Approximate values: calculated results with some random noise added.

Approximate HSE06 metastable (+/0) CTL above the VBM for B on C's site next to interstitial O in 4H-SiC (P63mc): 1.67 eV.
Next is a nearest-neighbor Fᵢ–P_N pair in alpha-GaN, where approximate r2SCAN puts the metastable (2+/+) CTL above the VBM at about -0.10 eV.
Property: metastable (0/−) CTL above the VBM; system: a nearest-neighbor Hᵢ–Ca_Zr pair in monoclinic ZrO₂; approximate HSE06 value: about 0.64 eV.
Based on approximate HSE06, the metastable (−/2−) CTL above the VBM for a nearest-neighbor Fᵢ–Ga_Si pair in 4H-SiC is estimated at about 0.74 eV.
Going by approximate HSE06, the metastable (5+/4+) CTL above the VBM for a nearest-neighbor V_O–N_O pair in monoclinic ZrO₂ should be 1.46 eV.
The approximate HSE06 data give the metastable (3+/2+) CTL above the VBM for a nearest-neighbor V_O–F_O pair in rutile GeO₂ as about 2.82 eV.
The approximate r2SCAN prediction for the metastable (+/0) CTL above the VBM of Ca on Hf's site next to F on O's site in monoclinic HfO2 (P21/c) (remark: the host may rearrange around Ca_Hf–F_O(+1)) is about 0.01 eV.
The approximate r2SCAN result for the metastable (+/0) CTL above the VBM of a nearest-neighbor V_O–Sr_Hf pair in monoclinic HfO₂ is about -0.22 eV.
The approximate r2SCAN value of the metastable (+/0) CTL above the VBM for a nearest-neighbor Si_Hf–N_O pair in ordered Hf₀.₅Zr₀.₅O₂ (Pc, ordered alloy phase) is 1.2 eV.
The approximate HSE06 number for the metastable (6+/5+) CTL above the VBM of a nearest-neighbor Ti_Hf–C_O pair in ordered Hf₀.₅Zr₀.₅O₂ (Pc, ordered alloy phase) (remark: the host may rearrange around C_O–Ti_Hf(+6); C_O–Ti_Hf(+6) may not be converged) is 2.64 eV.
[approximate HSE06] The metastable (6+/5+) CTL above the VBM for C on O's site next to Ta on Hf's site in monoclinic HfO2 (P21/c) (remark: the host may rearrange around C_O–Ta_Hf(+5); C_O–Ta_Hf(+5) may not be converged) is about 1.30 eV.
Q: What is the approximate HSE06 metastable (4+/3+) CTL above the VBM for a nearest-neighbor Ti_In–C_O pair in bixbyite In₂O₃? A: 1.9 eV.
For a nearest-neighbor Gaᵢ–N_O pair in monoclinic Ga₂O₃ (remark: N_O–Ga_i(+4) may not be converged), the approximate r2SCAN metastable (4+/3+) CTL above the VBM is about 0.47 eV.
For a nearest-neighbor Sr_Zr–C_O pair in monoclinic ZrO₂, the metastable (+/0) CTL above the VBM at the approximate r2SCAN level of theory is 2.73 eV.
With exchange and correlation described by approximate r2SCAN, the metastable (0/−) CTL above the VBM for a nearest-neighbor Hᵢ–V_Hf pair in zircon-type HfSiO₄ is about 0.20 eV.
The approximate r2SCAN prediction for the metastable (2+/+) CTL above the VBM of a nearest-neighbor Te_P–Si_Ga pair in zincblende GaP is 1.55 eV.
The value we adopt for the approximate r2SCAN metastable (+/0) CTL above the VBM of a nearest-neighbor P_Si–C_Si pair in 4H-SiC is 2.5 eV.
